Estimated by a model fitted to DFT

Pm-3m VRh3(110) on Fm-3m CsH(100) / surrogate r2SCAN+rVV10 (remark: this method failed a lab check: work of separation) / ideal work of separation: 1.52 J/m^2
Pnma CaTiO3(010) on P4mm BaTiO3(110) / surrogate r2SCAN+rVV10 / ideal work of separation: 0.86 J/m^2
P-31c Ti3O(0001) on Fd-3m HfMo2(111) / surrogate r2SCAN+rVV10 / ideal work of separation: 5.75 J/m^2
P4/nmm ZrS(001)/P4/mmm MnAl(001) / surrogate r2SCAN+rVV10 / ideal work of separation: 1.63 J/m^2
P6422 TaSi2(10-11) on P4/mmm PdHg(101) / surrogate r2SCAN+rVV10 / ideal work of separation: 2.55 J/m^2
Hf(0001) bonded to Nb-terminated NbB2(0001) (aluminium diboride type) / surrogate r2SCAN+rVV10 (remark: this method has passed no lab check, and failed one on pairs that react) / ideal work of separation: 4.67 J/m^2
Fm-3m TaC(100)/P63/mmc CuS(0001) / surrogate r2SCAN+rVV10 / ideal work of separation: 1.77 J/m^2
Pbcm CaNb2O4(010)/P-3m1 MgBe2N2(0001) / surrogate r2SCAN+rVV10 / ideal work of separation: 0.58 J/m^2
P6/mmm LaZn5(11-21)/Pmmn Cu3Sn(001) / surrogate r2SCAN+rVV10 / ideal work of separation: 2.04 J/m^2
Im-3m Mo(111) on F-43m ZnTe(111)B / surrogate r2SCAN+rVV10 (remark: this method failed a lab check: work of separation) / ideal work of separation: 2.21 J/m^2
P4/mbm Nb3B2(111)/Pnma BaI2(001) / surrogate r2SCAN+rVV10 (remark: this method failed a lab check: work of separation) / ideal work of separation: 1.03 J/m^2
Fm-3m CaSe(100)/P-3m1 Ba3MgNb2O9(10-12) / surrogate r2SCAN+rVV10 / ideal work of separation: 0.89 J/m^2
Mg(0001) bonded to Sb2O3(100) (valentinite type) / surrogate r2SCAN+rVV10 (remark: this method failed a lab check: a work of adhesion's change between two substrates) / ideal work of separation: 0.34 J/m^2
P63/mmc Tc(0001)/I41/amd Zr9S2(001) / surrogate r2SCAN+rVV10 / ideal work of separation: 4.16 J/m^2
TiN(001) on BaF2(111) (fluorite structure) / surrogate r2SCAN+rVV10 (remark: this method failed a lab check: a work of adhesion's change between two substrates) / ideal work of separation: 0.64 J/m^2
P63/mmc Ru(0001) on R-3m KHoS2(0001) / surrogate r2SCAN+rVV10 (remark: this method failed a lab check: work of separation) / ideal work of separation: 0.41 J/m^2